1. ZnP2S6 (space group No. 15), Pt_Zn, at the defect's most favorable μ limit: ML-r²SCAN with HSE06 band edges (remark: further charges may be stable) defect formation energy at mid-gap 1.1 eV
2. Ba2Nb2O7 (space group Cmc21), Ba migration by the vacancy mechanism, charge: 2, path: the easiest: ML-HSE06 on a learned potential's paths Em 1.7 eV
3. Co3Al2Si (space group No. 164), (10-10) surface: ML-DFT (r2SCAN) workfunction 4.6 eV
4. ThO2 (111) covered by Rh (111): ML-r²SCAN+rVV10 with HSE06 band edges Schottky barrier Φn 2.9 eV
5. amorphous As49P40Al11 oxide: ML-r²SCAN+rVV10 (remark: a learned potential made the glass) mass per unit volume 3.3 g/cm3
6. NpOF4 (space group No. 176): ML-r²SCAN+rVV10 predicted energy gap 1.4 eV
7. InBiS (space group No. 14): ML-DFT (r2SCAN) r2SCAN high-frequency relative permittivity 11
8. Hf2ZrRh3 (space group No. 123): ML-DFT (r2SCAN) bare plasma frequency ωpl 5.3 eV